crystal	theory	remark	predicted band gap energy by the Tauc method [eV]
amorphous Si48Y47B5 oxide	ML-r²SCAN with HSE06's shift	a learned potential made the glass; this method failed a lab check	6.33
amorphous B84Hf10Al6 oxide	ML-r²SCAN with HSE06's shift	a learned potential made the glass; this method failed a lab check	6.83
melt-quenched amorphous Si0.89Y0.06Al0.05O1.667N0.185	ML-r²SCAN with HSE06's shift	a learned potential made the glass; this method failed a lab check	6.05
amorphous Ga28Bi27Se45	ML-r²SCAN with HSE06's shift	a learned potential made the glass; this method failed a lab check	1.06
melt-quenched amorphous 58.1Y2O3-38.7WO3-3.2Ta2O5 (mol%)	ML-r²SCAN with HSE06's shift	a learned potential made the glass; this method failed a lab check	4.35
amorphous Hf49Si29N12Al10 oxide	ML-r²SCAN with HSE06's shift	a learned potential made the glass; this method failed a lab check	5.12
melt-quenched amorphous Hf0.45Ta0.4Si0.15O1.241N0.639	ML-r²SCAN with HSE06's shift	a learned potential made the glass; this method failed a lab check	3.52
melt-quenched amorphous 87Al2O3-13P2O5 (mol%)	ML-r²SCAN with HSE06's shift	a learned potential made the glass; this method failed a lab check	5.95